Estimated by a model fitted to DFT

formula  space group  system  functional  result
monoclinic ZrO2  -  C_O-O_i complex  estimated HSE06  reaction energy gain for C_O(-2) + O_i(-2) → C_O–O_i(-4) -0.59 eV
wurtzite GaN  P63mc  nearest-neighbor pair of a Li interstitial and Zr at a Ga site  surrogate HSE06  binding energy (positive if they attract) (Zr_Ga(+1) + Li_i(+1) → Zr_Ga–Li_i(+2)) -0.37 eV
zinc-blende ZnTe  -  Be on the Zn site paired with N substituting for Te  ML-estimated HSE06  binding energy (positive if they attract) (Be_Zn(0) + N_Te(-1) → Be_Zn–N_Te(-1)) -0.06 eV
o-HfO2  Pca21  nearest-neighbor pair of Se on the O site and Nb in place of one Hf atom  surrogate HSE06  stabilization energy of the pair in Nb_Hf(+1) + Se_O(+4) → Nb_Hf–Se_O(+5) -0.18 eV